Machine-learning estimates for materials that may not exist

K12Na8Pu15Zr5Se40 [R-3m] by ML-r2SCAN+rVV10 -> mean interband ε2 from 800 to 2500 nm 1.5
Al2Ga3Sn3Pt2 [I4/mmm] by ML-r2SCAN -> mean interband ε2 from 800 to 2500 nm 55.8
Ca2Pt2Au [C2/c] by ML-r2SCAN -> mean interband ε2 from 800 to 2500 nm 25.9
Pd2InB [Imm2] by ML-r2SCAN -> mean interband ε2 from 800 to 2500 nm 28.1
MgNi2Zn3 [P6/mmm] by ML-r2SCAN -> mean interband ε2 from 800 to 2500 nm 29.9
RbMo3Se3 [P63/m] by ML-r2SCAN -> mean interband ε2 from 800 to 2500 nm 0.2
ScMn5Ru6 [P1] by ML-r2SCAN -> mean interband ε2 from 800 to 2500 nm 53.7
RhZn2P [P6_3/mmc] by ML-r2SCAN -> mean interband ε2 from 800 to 2500 nm 13.5
LaCu2Al3 [P6/mmm] by ML-r2SCAN -> mean interband ε2 from 800 to 2500 nm 27.4
Hf4Mn2Ga4Pt [I-4m2] by ML-r2SCAN -> mean interband ε2 from 800 to 2500 nm 35.4
Zr8Nb7InC16 [P-1] by ML-r2SCAN -> mean interband ε2 from 800 to 2500 nm 22.7
Zr4AlC2P [P-6m2] by ML-r2SCAN -> mean interband ε2 from 800 to 2500 nm 19.3
Co2RuO6 [P4_2/mnm] by ML-r2SCAN+U -> mean interband ε2 from 800 to 2500 nm 11.3
Ir2LiB [R-3m] by ML-r2SCAN -> mean interband ε2 from 800 to 2500 nm 27.1
La2HoAl14Si4W4 [P-3m1] by ML-r2SCAN -> mean interband ε2 from 800 to 2500 nm 29.7
La5Y2Al6Sn2Ru [P4/mmm] by ML-r2SCAN -> mean interband ε2 from 800 to 2500 nm 28.2
ErTa3Ni5Rh [P4/m] by ML-r2SCAN -> mean interband ε2 from 800 to 2500 nm 41.1
Ca3Al2Cu5Au11 [P4mm] by ML-r2SCAN -> mean interband ε2 from 800 to 2500 nm 48.8
Y6C2Se3Te [P-1] by ML-r2SCAN -> mean interband ε2 from 800 to 2500 nm 5.6
La2PdZn7 [P-4m2] by ML-r2SCAN -> mean interband ε2 from 800 to 2500 nm 45.6
TaCo4Au [F-43m] by ML-r2SCAN -> mean interband ε2 from 800 to 2500 nm 52.1
Sr2Ca8La14Mg9Ag21 [I4mm] by ML-r2SCAN -> mean interband ε2 from 800 to 2500 nm 41.6
Sr3Au4Ga2 [C2/m] by ML-r2SCAN -> mean interband ε2 from 800 to 2500 nm 32.8
MgTiRhAu [F-43m] by ML-r2SCAN -> mean interband ε2 from 800 to 2500 nm 32.4